Estimated by a model fitted to DFT

formula; method; remark; interface separation energy [J/m^2]
NiB(110) (Cmcm)/ZnS(10-10) (P6_3mc) junction; ML-r²SCAN+rVV10; this method failed a lab check: work of separation; 1.43
Cu6Sn5(001) (C2/c)/MgGeN2(010) (Pna2_1) junction; ML-r²SCAN+rVV10; this method failed a lab check: work of separation; 1.36